Surrogate-model predictions

ML-estimated HSE06 gives chromium at an interstitial site adjacent to carbon at an interstitial site in monoclinic HfO₂ (space group P2₁/c, no. 14) a binding energy (positive = bound) for Cᵢ[4+] + Crᵢ[2+] ⇌ (Cᵢ-Crᵢ)[6+] of -1.22 eV.